# Properties predicted by machine learning for real and hypothetical materials (not first-principles results)

Calculations on a V_{Sb} (q = 0) center in ordered GaSb0.75P0.25 (space group P-43m, #215) (Sb-rich regime) with ML-r²SCAN+rVV10 yield a formation energy of 3.0 eV. Calculations on a neutral Sb vacancy in NaSbTeO6 (space group P-31c) (Sb-rich) with ML-r2SCAN yield a formation energy of 10.4 eV. With ML-r²SCAN+rVV10, we obtain for a V_{O} (q = 0) center in Sc3O3Se (space group R-3, #148) (O-rich regime) a formation energy of 6.6 eV. With ML-r2SCAN, we obtain for a V_{Sr} (q = 0) center in In4Zn4Sr3 (space group Immm, #71) (Sr-rich regime) a formation energy of 2.7 eV.